According to ML-r²SCAN+rVV10, amorphous Zr₀.₃₇Ta₀.₃₂Nb₀.₂Si₀.₁₁O₂.₂₆ (remark: a learned potential made the glass) has a mass density (ρ) of 5.67 g/cc.